# Machine-learning estimates for known or invented materials (not simulated directly)

Formula	Symmetry	Theory	Bulk resistivity times mean free path along the axis where the product is largest [×10⁻¹⁶ Ω m²]
Ni5ZnCd2	I4/mmm	ML-DFT (r2SCAN)	14.1
Gd6GeTa2	P4_2/mnm	ML-DFT (r2SCAN)	55
Y35In14SiNi7Pd2	Pbam	ML-DFT (r2SCAN)	84
SrEu2ReO6	P2_1/c	ML-DFT (r2SCAN)	209
RhSn3	P4/mcc	ML-DFT (r2SCAN)	21.0
Ca3Zn2Cu7	R-3m	ML-DFT (r2SCAN)	14.9
HfLaPt8Ga2	P6/mmm	ML-DFT (r2SCAN)	26.5
Sr2Sc2Hf	C2/c	ML-DFT (r2SCAN)	74
Sr2Pd3Ge5	Ibam	ML-DFT (r2SCAN)	27.2
La4Ni	I4/m	ML-DFT (r2SCAN)	25.2
Ti6NbBi	Amm2	ML-DFT (r2SCAN)	40.5
Ni9PdPt2	P4/mmm	ML-DFT (r2SCAN)	7.5